Machine-learning estimates, not calculations

{"formula": "Rb2HgO2(001)/RbCl(100) stack", "xc": "ML-r2SCAN+rVV10", "W_sep [J/m^2]": 0.19}
{"formula": "Mo(110)/WO3(001) stack", "xc": "ML-r2SCAN+rVV10", "remark": "this method failed a lab check: a work of adhesion's change between two substrates", "W_sep [J/m^2]": 1.96}
{"formula": "Fm-3m Pd(111) on Fm-3m Pt(100)", "xc": "ML-r2SCAN+rVV10", "W_sep [J/m^2]": 3.84}
{"formula": "Y(0001)/BaF2(111) stack", "xc": "ML-r2SCAN+rVV10", "remark": "this method failed a lab check: a work of adhesion's change between two substrates", "W_sep [J/m^2]": 0.85}
{"formula": "Fm-3m NaCl(110) on Pnma Sb2Se3(100)", "xc": "ML-r2SCAN+rVV10", "W_sep [J/m^2]": 0.26}
{"formula": "Fm-3m Pt(111) on Fddd Sc2Te3(001)", "xc": "ML-r2SCAN+rVV10", "remark": "this method failed a lab check: work of separation", "W_sep [J/m^2]": 1.69}
{"formula": "Fm-3m HfC(100) on Fm-3m GeTe(110)", "xc": "ML-r2SCAN+rVV10", "remark": "this method failed a lab check: work of separation", "W_sep [J/m^2]": 1.05}
{"formula": "P6/mmm YB2(10-11) on Pbcm TlF(100)", "xc": "ML-r2SCAN+rVV10", "remark": "this method failed a lab check: work of separation", "W_sep [J/m^2]": 0.85}
{"formula": "Ibam V6Si5(110) on F-43m BeS(110)", "xc": "ML-r2SCAN+rVV10", "remark": "this method failed a lab check: work of separation", "W_sep [J/m^2]": 0.95}
{"formula": "CoSi2(110)/Rh(110) stack", "xc": "ML-r2SCAN+rVV10", "W_sep [J/m^2]": 4.79}
{"formula": "YAlO3(110)/NiTiO3(0001) stack", "xc": "ML-r2SCAN+rVV10", "W_sep [J/m^2]": 2.23}
{"formula": "I-4 BPO4(100) on P63mc BeO(10-10)", "xc": "ML-r2SCAN+rVV10", "W_sep [J/m^2]": 0.44}
{"formula": "Cr3Si(110)/Li(110) stack", "xc": "ML-r2SCAN+rVV10", "W_sep [J/m^2]": 2.35}
{"formula": "Pm-3m VTc(111) on P-3m1 CaMg2Bi2(0001)", "xc": "ML-r2SCAN+rVV10", "remark": "this method failed a lab check: work of separation", "W_sep [J/m^2]": 2.31}
{"formula": "Fdd2 Ag2O3(010) on Pna21 MgGeN2(010)", "xc": "ML-r2SCAN+rVV10", "W_sep [J/m^2]": 2.57}
{"formula": "Ho(0001)/BaF2(111) stack", "xc": "ML-r2SCAN+rVV10", "remark": "this method failed a lab check: work of separation", "W_sep [J/m^2]": 0.76}
{"formula": "hexagonal MoTe2(0001)/Nd2O2Se(0001) stack", "xc": "ML-r2SCAN+rVV10", "W_sep [J/m^2]": 0.38}
{"formula": "Fm-3m KBr(100) on R-3m MgAl2Se4(0001)", "xc": "ML-r2SCAN+rVV10", "W_sep [J/m^2]": 0.19}
{"formula": "TiRu(111)/NiSb(10-11) stack", "xc": "ML-r2SCAN+rVV10", "W_sep [J/m^2]": 3.86}
{"formula": "P63/mmc Zn(0001) on Fm-3m ZrB12(110)", "xc": "ML-r2SCAN+rVV10", "W_sep [J/m^2]": 2.27}
{"formula": "LaH2(110)/bcc W(110) stack", "xc": "ML-r2SCAN+rVV10", "W_sep [J/m^2]": 1.89}
{"formula": "PdSi(011)/TbAs(100) stack", "xc": "ML-r2SCAN+rVV10", "W_sep [J/m^2]": 1.43}
{"formula": "Cu(110)/YIr2(110) stack", "xc": "ML-r2SCAN+rVV10", "W_sep [J/m^2]": 3.61}
{"formula": "CaZrO3(001)/HgF2(110) stack", "xc": "ML-r2SCAN+rVV10", "W_sep [J/m^2]": 2.12}
{"formula": "Al(110)/NiFe2O4(100) [spinel (110)] stack", "xc": "ML-r2SCAN+rVV10", "remark": "this method failed a lab check: work of separation", "W_sep [J/m^2]": 2.42}
{"formula": "Sn(100)/CoGe(001) stack", "xc": "ML-r2SCAN+rVV10", "W_sep [J/m^2]": 2.61}
{"formula": "Pm-3m NbRh3(110) on R-3m Bi2Te3(0001)", "xc": "ML-r2SCAN+rVV10", "remark": "this method failed a lab check: work of separation", "W_sep [J/m^2]": 2.15}
{"formula": "ThN(100)/ScF3(100) stack", "xc": "ML-r2SCAN+rVV10", "remark": "this method failed a lab check: work of separation", "W_sep [J/m^2]": 0.95}
{"formula": "FeP2(010)/CsICl2(01-12) stack", "xc": "ML-r2SCAN+rVV10", "W_sep [J/m^2]": 0.46}
{"formula": "CaCd2P2(10-11)/Cu2CdGeSe4(001) stack", "xc": "ML-r2SCAN+rVV10", "W_sep [J/m^2]": 0.69}
{"formula": "P4/mbm Hf3Si2(111) on C2/m As2Te3(001)", "xc": "ML-r2SCAN+rVV10", "remark": "this method failed a lab check: work of separation", "W_sep [J/m^2]": 2.64}
{"formula": "AlB2-type YSi2(11-20)/NbSe2(0001) stack", "xc": "ML-r2SCAN+rVV10", "W_sep [J/m^2]": 0.87}